Neural-network predictions for possibly hypothetical materials:

- Ni3ZnSi5 (space group C2/c, monoclinic): ML-DFT-r2SCAN heat of formation -0.35 eV atom⁻¹